Formula; Space group; System; Method; Remark; Result
Pb4Hf3TiO12; Pm; -; ML-r²SCAN; -; high-frequency dielectric constant 5.60
rock-salt InTe(100) contact on ZnIn2S4(110) [Fd-3m]; -; -; ML-r2SCAN+rVV10 with HSE06 band edges; this method failed a lab check; n-SBH 0.32 eV
Zr3Ir on AlGaN2(0001); -; -; ML-r2SCAN with HSE06 band edges; this method failed a lab check; n-SBH 0.95 eV
monoclinic NaRbO; Cm, No. 8; -; ML-r²SCAN; -; CBM effective mass 0.40 mₑ
a-In2O3–SnO2–WO3 (30.7 mol% In2O3, 44.4 mol% SnO2, 24.8 mol% WO3); -; -; ML-r2SCAN+rVV10; a learned potential made the glass; energy of formation -1.88 eV per atom
a-SiO2/(Be,Th)Ox/a-HfO2 (Be:Th = 50:50 in the interlayer); -; -; ML-r²SCAN; "a learned potential made the glass; this method failed a lab check; the HfO2 is largely crystalline"; threshold voltage shift ΔVth -0.206 V
amorphous Sb67B33 oxide; -; -; ML-r2SCAN with HSE06's shift; "a learned potential made the glass; this method failed a lab check"; estimated Tauc-plot optical bandgap 3.53 eV
In20Ge5Sb4Te5As6; I-42m; -; ML-HSE06; -; estimated band-gap energy 0.34 eV
Zr2Si/InP(100) interface; -; -; ML-r2SCAN with HSE06 band edges; this method failed a lab check; n-SBH 0.35 eV
hexagonal Ag2BiTe2; P63/mmc, No. 194; -; ML-r2SCAN+rVV10; -; estimated band-gap energy 0.00 eV
orthorhombic BaSmCuSe3; Cmcm, No. 63; -; ML-r2SCANh; -; high-frequency dielectric constant 6.32
orthorhombic HfNiAu; Pnma, No. 62; -; ML-r²SCAN; -; modulus of rigidity (G) 54 GPa
rhombohedral Ca10Hf4Sn6N11; R-3m, No. 166; -; ML-r²SCAN; -; resistivity ρ at 300 K 30.2 μΩ-cm
rhombohedral LaCuO2(01-12) with a FeB-type ZrGe(010) overlayer; -; -; ML-r2SCAN+rVV10; this method failed a lab check; ideal work of separation 1.40 J/m²
monoclinic ZrMoTeSeS2; Cm, No. 8; -; ML-r²SCAN; -; B0 29.4 GPa
Ca2Pb3SnTe6; C2/m; -; ML-r2SCAN+rVV10; -; mh* 0.36 mₑ
tetragonal Ag2CaMg3Al2S8; P-42m, No. 111; -; ML-r²SCAN; -; low-frequency dielectric constant 7.1
monoclinic BaBiO2F; P21/m, No. 11; -; ML-r²SCAN; -; CBM effective mass 0.96 mₑ
monoclinic C2H5Cl; P21/c, No. 14; (110)-oriented surface, from the bulk band edges; ML-HSE06; -; E_vac − E_VBM 7.64 eV
β-(Al0.25Ga0.75)2O3–β-Al0.5In0.5GaO3 heterointerface (substrate: β-Al1.25In0.25Ga0.5O3(010)); -; -; an ML model of a dielectric-dependent hybrid + spin-orbit coupling; this method failed a lab check; valence band offset of β-Al0.5Ga1.5O3 with respect to β-Al0.5In0.5GaO3 -0.19 eV
In86Si14 metallic glass (at.%); -; -; ML-r2SCAN+rVV10; a learned potential made the glass; tensile modulus 40.4 GPa
orthorhombic HfGe2O; Cmmm, No. 65; -; ML-PBEsol + spin-orbit coupling; -; resistivity ρ at 300 K 23.2 μΩ-cm
orthorhombic BiMg2S2(PS4); Cmcm, No. 63; (130)-oriented surface; an ML model of the study of adsorption in HSE06+D4 (starting from r2SCAN's structures); -; HSE06-D4 adsorption energy of OH 0.66 eV
triclinic Rb2Tl4Cr3S9; P-1, No. 2; temperature: 300; ML-r2SCAN+rVV10; -; isotopically pure average lattice thermal conductivity at 300 K (r2SCAN, BTE) 0.40 W m-1 K-1
orthorhombic Mg2Rh2O5; Pbam, No. 55; -; ML-r²SCAN; -; ΔEf -1.81 eV per atom
Ge2S3; P21/c; -; ML-r²SCAN; -; B0 12.5 GPa
Pt(001)–Ti-terminated 211 MAX-structured Ti2SnC(0001) interface; -; -; ML-r2SCAN+rVV10; this method failed a lab check; ideal work of separation 6.35 J/m²
monolayer Sb2Te3 on As(0001); -; -; ML-r2SCAN+rVV10 with HSE06 band edges; this method failed a lab check; n-SBH -0.11 eV
tetragonal CuMg3; I4/mmm, No. 139; -; ML-r²SCAN; -; resistivity ρ at 300 K 5.0 μΩ-cm
monoclinic Gd2O(CN2)2; C2/c, No. 15; (110)-oriented surface, from the bulk band edges; ML-HSE06; -; E_vac − E_VBM 6.68 eV
Pd(111)–Co2Si-structured Ni2Si(100) interface; -; -; ML-r2SCAN+rVV10; this method failed a lab check; ideal work of separation 3.74 J/m²
cubic Ta6NbAl; Pm-3, No. 200; Vac_Nb^0 defect, Nb-rich regime; ML-r²SCAN; -; formation energy E_f 3.60 eV